Estimates, from a fitted model

# ML-estimated volume per atom V₀ [Å³]; ML-estimated thermal conductivity [W/(cm K)]
CuCs3I4SbTe3: 42.2 0.0035
TeH6C6I2Br2O2: 17.27 0.013
LuK7Si3F22: 14.90 0.015
C2/c Ag2Te4WO12: 14.74 0.008
V0.22Mo0.78N0.55: 11.08 0.21
RbTiOS3: 23.4 0.010
Nb2TlPSe10: 26.4 0.008
Cs2Be5As4: 20.5 0.046
Ho2Te2S2O13: 13.85 0.013
Nb2SnH16C4Br4O2: 13.29 0.013
Gd2Sr3As4S16: 24.4 0.010
Ni17Ce2Ge9: 13.34 0.063
ZrEuLi3N3: 11.82 0.057
Pb8V2O13: 17.63 0.011
CaAsH2O4: 11.68 0.023
FeCa2C2O6F2: 12.09 0.022